Crystal	Symmetry	System	Functional	Dissolution energy from the elemental solute [eV]
fcc Mg	-	dilute-limit Ca incorporation	ML-r2SCAN meta-GGA	0.3
In	Fd$\bar{3}$m, No. 227	dilute-limit Cu incorporation	ML-r2SCAN meta-GGA	0.8
Mo	-	dilute-limit Se incorporation	ML-r2SCAN meta-GGA	1.5
Ga	P6/mmm, No. 191	dilute-limit Sc incorporation	ML-r2SCAN meta-GGA	-1.4
Au	Fm-3m	dilute Y solute	ML-r2SCAN meta-GGA	-2.7
Zr	P6$_3$/mmc, No. 194	dilute-limit Pd incorporation	ML-r2SCAN meta-GGA	-0.5
Sb	R-3m	dilute Pd solute	ML-r2SCAN+rVV10	0.1
Cd	P6$_3$/mmc, No. 194	dilute-limit Ni incorporation	ML-r2SCAN meta-GGA	0.9
C	P6$_3$/mmc, No. 194	dilute-limit Cr incorporation	ML-r2SCAN+rVV10	5.0
body-centered cubic Li	-	dilute-limit Ru incorporation	ML-r2SCAN meta-GGA	0.7
face-centered cubic Zn	-	dilute-limit Al incorporation	ML-r2SCAN meta-GGA	0.0
Cu	Fm-3m	dilute Sc solute	ML-r2SCAN meta-GGA	0.0
Ag	Fm-3m	dilute Co solute	ML-r2SCAN meta-GGA	1.2
Bi	C2/m, No. 12	dilute-limit Rh incorporation	ML-r2SCAN+rVV10	0.7
Al	I4/mmm, No. 139	dilute-limit Pd incorporation	ML-r2SCAN meta-GGA	-1.5
Pd	-	dilute-limit W incorporation	ML-r2SCAN meta-GGA	-0.8
Sn	R-3m	dilute Zr solute	ML-r2SCAN+rVV10	1.1
Rh	-	dilute-limit Mn incorporation	ML-r2SCAN meta-GGA	-0.8
Cr	Pm$\bar{3}$n, No. 223	dilute-limit Ru incorporation	ML-r2SCAN meta-GGA	0.4
Ru	P6$_3$/mmc, No. 194	dilute-limit Ge incorporation	ML-r2SCAN meta-GGA	0.2
Ge	C2/m	dilute Pd solute	ML-r2SCAN+rVV10	0.1
Nb	-	dilute-limit Sc incorporation	ML-r2SCAN meta-GGA	0.6
Pt	Fm-3m	dilute Si solute	ML-r2SCAN meta-GGA	-1.4
Co	P6$_3$/mmc, No. 194	dilute-limit Si incorporation	ML-r2SCAN meta-GGA	-1.0
Mn	P4$_1$32, No. 213	dilute-limit Mo incorporation	ML-r2SCAN meta-GGA	0.3